Estimated by a model fitted to DFT

Within surrogate r2SCAN+rVV10, I41md NbP(001) on P63/mmc Sr(10-11) is found to have a work of separation of 1.89 J/m². Within surrogate r2SCAN+rVV10, R-3c Ga2O3(0001) on P21/c XeF3(10-1) is found to have a work of separation of 0.57 J/m². the cubic NiMnSb(100)/orthorhombic LaRh(010) interface was studied in surrogate r2SCAN+rVV10, where its work of separation equals 2.82 J/m². Within surrogate r2SCAN+rVV10, aluminum(111) on strontium molybdate(IV) (110) (cubic perovskite structure) (remark: this method has passed no lab check, and failed one on pairs that react) is found to have a work of separation of 1.67 J/m². Within surrogate r2SCAN+rVV10, P-31c Ti3O(10-10) on P63/mmc AuSn(10-10) is found to have a work of separation of 2.84 J/m². Within surrogate r2SCAN+rVV10, the trigonal calcium iodide (0001)/rhombohedral RbLuS2(10-14) interface is found to have a work of separation of 0.22 J/m². the hexagonal dysprosium(10-10)/low-BaSi2O5(100) interface was studied in surrogate r2SCAN+rVV10 (remark: this method failed a lab check: work of separation), where its work of separation equals 0.94 J/m². the cubic Laves phase YRh2(111)/hexagonal beryllium oxide (0001)A interface was studied in surrogate r2SCAN+rVV10 (remark: this method failed a lab check: work of separation), where its work of separation equals 2.76 J/m².